A fitted model's guesses for possibly hypothetical materials:

TaN-terminated Ta2N (−12−11) (ε-Fe2N type) covered by Co (0001) was studied in ML-r2SCAN+rVV10 (remark: this method failed a lab check), where its wetting angle equals 48 °.